Machine-learning estimates, not calculations

Calculations on the Al_Hf-Be_Hf pair in monoclinic HfO2 with ML-HSE06 (remark: shallow levels aren't counted) yield a ε(0/-1) − E_V of 1.17 eV.